# Surrogate-model predictions for materials that may not exist (not first-principles results)

Formula; Symmetry; Theory; Hole mass (in the ab plane) [m_e]
rhombohedral O12Pa3Tl2U; R-3m; ML-DFT (r2SCAN); 6
trigonal Ba3MgO9Sb2; P-3m1; ML-DFT (r2SCAN); 2.0
tetragonal O6Pd2Ti; P42/mnm; ML-DFT (r2SCAN); 2.4
trigonal Cl7SSc3; P3m1; ML-r²SCAN+U+rVV10; 5
rhombohedral CaLa2O6Zr; R3; ML-DFT (r2SCAN); 4
tetragonal O12PSbSc2Ti2; P42nm; ML-r²SCAN+U; 1.8
PbBi6CrI12; R-3; ML-r²SCAN+rVV10; 6
tetragonal Eu2Hg3Mg9MoO20Sn; I-4; ML-DFT (r2SCAN); 11
rhombohedral CeNPZn; R-3m; ML-DFT (r2SCAN); 0.7
Na10O3Br4; I4/mmm; ML-DFT (r2SCAN); 4
tetragonal Ca8Mg3O28Si8Zn; P-4; ML-r²SCAN+U; 16
GaWPO6; P-31c; ML-DFT (r2SCAN); 3.0